Estimates, from a fitted model

# ML-estimated volume per atom [Å³]; ML-estimated bulk modulus [GPa]; ML-estimated formation enthalpy [eV/atom]
Er4GaSbS9: 21.5, 69, -1.72
LaTlH4SO5: 12.60, 41.1, -1.61
La4Y11Se22: 26.4, 65, -2.17
Fe2Bi2S2O3: 16.48, 73, -1.04
Rb5SiP3 (Pnma, no. 62): 32.5, 19.4, -0.56
K3GaP2S8: 25.8, 18.4, -0.98
Rb2HgCl4: 32.6, 13.5, -1.64
K2Sb6W5Se2O29: 14.85, 60, -1.82
H5O13F4: 11.11, 9.4, -0.39
Ba2Co4Sm2S11: 20.3, 63, -1.40
Li5WO4N: 9.89, 73, -1.98
K3N4C4IO2: 19.62, 13.3, -0.66
RbBaPO4: 16.27, 53, -3.00
CsSn0.34Ge0.66Br3: 36.7, 15.6, -1.31
Na4Si5O12 (C2/c, no. 15): 12.92, 55, -2.90
LiYb2Cl5: 22.8, 35.0, -2.51
SrHgTeF (P4/nmm, no. 129): 24.3, 46.7, -2.01
Ge2Pb3O7 (R-3c, no. 167): 16.77, 38.8, -1.57
Cs18Ba4Sn3O19: 25.7, 30.8, -1.84
C4H7NS2F2: 10.84, 10.3, -0.31
AlPH8Cl3O3: 13.93, 11.2, -1.12
Rb3InBr6 (Fm-3m, no. 225): 37.4, 13.1, -1.67
BaH5C7NO5: 10.83, 21.3, -0.72
Ca2B4Cu3: 13.37, 104, -0.21